Surrogate-model predictions

{"compound": "P21/c Pt5Se4(001) on P6/mmm TaB2(0001)", "method": "ML-estimated r2SCAN+rVV10", "ideal work of separation (W_sep) [J/m2]": 2.94}
{"compound": "chromium antimonide (0001) (P6_3/mmc)/titanium diantimonide (112) (I4/mcm) stack", "method": "ML-estimated r2SCAN+rVV10", "ideal work of separation (W_sep) [J/m2]": 1.99}
{"compound": "zirconium carbide (100) (Fm-3m)/K2PtS2(001) (Immm) stack", "method": "ML-estimated r2SCAN+rVV10", "remark": "this method failed a lab check: work of separation", "ideal work of separation (W_sep) [J/m2]": 0.36}
{"compound": "lanthanum gallate (010)/cadmium(0001) interface", "method": "ML-estimated r2SCAN+rVV10", "remark": "this method failed a lab check: a work of adhesion's change between two substrates", "separation work [J/m2]": 1.26}
{"compound": "Bi2OS2(001) (P4/nmm)/CaCd2Sb2(0001) (P-3m1) stack", "method": "ML-estimated r2SCAN+rVV10", "ideal work of separation (W_sep) [J/m2]": 0.51}
{"compound": "zirconia(100) (P4_2/nmc)/magnesium silicide (110) (Fm-3m) stack", "method": "ML-estimated r2SCAN+rVV10", "ideal work of separation (W_sep) [J/m2]": 1.6}
{"compound": "ruthenium diboride (100) (Pmmn)/NbPd3(001) (I4/mmm) stack", "method": "ML-estimated r2SCAN+rVV10", "ideal work of separation (W_sep) [J/m2]": 4.45}
{"compound": "ruthenium(0001) (P6_3/mmc)/thorium mononitride (100) (Fm-3m) stack", "method": "ML-estimated r2SCAN+rVV10", "ideal work of separation (W_sep) [J/m2]": 2.93}
{"compound": "I41md NbAs(001) on P-6m2 WN(0001)", "method": "ML-estimated r2SCAN+rVV10", "ideal work of separation (W_sep) [J/m2]": 5.65}
{"compound": "P6/mmm LaCu2(10-11) on Pm-3m ScPt(111)", "method": "ML-estimated r2SCAN+rVV10", "ideal work of separation (W_sep) [J/m2]": 2.64}
{"compound": "Fd-3m TiW(100) [bcc (100)] on Fm-3m Au(100)", "method": "ML-estimated r2SCAN+rVV10", "ideal work of separation (W_sep) [J/m2]": 4.12}
{"compound": "yttrium dihydride (111) (Fm-3m)/Pt3Ge(101) (I4/mcm) stack", "method": "ML-estimated r2SCAN+rVV10", "ideal work of separation (W_sep) [J/m2]": 2.78}
{"compound": "palladium(110) (Fm-3m)/RbYS2(0001) (R-3m) stack", "method": "ML-estimated r2SCAN+rVV10", "remark": "this method failed a lab check: work of separation", "ideal work of separation (W_sep) [J/m2]": 0.38}
{"compound": "Fm-3m Ni(111) on Fm-3m LaTe(100)", "method": "ML-estimated r2SCAN+rVV10", "ideal work of separation (W_sep) [J/m2]": 2.3}
{"compound": "tungsten disilicide (001) (I4/mmm)/YbIn(110) (Pm-3m) stack", "method": "ML-estimated r2SCAN+rVV10", "ideal work of separation (W_sep) [J/m2]": 2.55}
{"compound": "LaPb3(111) (Pm-3m)/boron arsenide (111)A (F-43m) stack", "method": "ML-estimated r2SCAN+rVV10", "remark": "this method failed a lab check: work of separation", "ideal work of separation (W_sep) [J/m2]": 1.78}
{"compound": "Ti2InN(0001) (P6_3/mmc)/palladium monosilicide (101) (Pnma) stack", "method": "ML-estimated r2SCAN+rVV10", "ideal work of separation (W_sep) [J/m2]": 4.08}
{"compound": "sodium(110) (Im-3m)/PtCoO2(01-12) (R-3m) stack", "method": "ML-estimated r2SCAN+rVV10", "ideal work of separation (W_sep) [J/m2]": 1.5}
{"compound": "scandium monogermanide (111) (Cmcm)/lanthanum oxysulfide (0001) (P-3m1) stack", "method": "ML-estimated r2SCAN+rVV10", "remark": "this method failed a lab check: work of separation", "ideal work of separation (W_sep) [J/m2]": 1.01}
{"compound": "Nb3B4(001) (Immm)/BaMoO3(100) (Pm-3m) stack", "method": "ML-estimated r2SCAN+rVV10", "ideal work of separation (W_sep) [J/m2]": 3.2}
{"compound": "P21/m TaSe3(001) on P63/m Ti3Se4(10-10)", "method": "ML-estimated r2SCAN+rVV10", "ideal work of separation (W_sep) [J/m2]": 1.35}
{"compound": "YCu5(0001) (P6/mmm)/TiRu(110) (Pm-3m) stack", "method": "ML-estimated r2SCAN+rVV10", "ideal work of separation (W_sep) [J/m2]": 3.84}
{"compound": "Pt3Ge2(001) (Pnma)/niobium-germanium(111) (Pm-3n) stack", "method": "ML-estimated r2SCAN+rVV10", "ideal work of separation (W_sep) [J/m2]": 3.59}
{"compound": "barium hexafluoronickelate(IV) (11-20) (R-3m)/cadmium diphosphide (110) (Pna2_1) stack", "method": "ML-estimated r2SCAN+rVV10", "ideal work of separation (W_sep) [J/m2]": 1.01}